compound; symmetry; case; functional; surface energy [J/m2]
(3 2 1) TlInSe2 surface; #140; -; ML-DFT-r2SCAN; 0.24
TiFeMo; P3m1; (21-30) surface; ML-DFT-r2SCAN; 2.59
(1 1 0) B8Y21 surface; #88; -; ML-DFT-r2SCAN; 1.09
(01-18) Mg2GeTa2Te9 surface; #161; -; ML-DFT-r2SCAN; 0.18
(1 1 2) MoP surface; #141; -; ML-DFT-PBEsol; 2.05
(0 2 3) Ge3N4 surface; #63; -; ML-DFT-r2SCAN; 1.28
(0 1 1) MgPd3Ga surface; #63; -; ML-DFT-r2SCAN; 1.36
(0 1 0) In8Te3Se2S3 surface; #31; -; ML-r²SCAN+rVV10; 0.37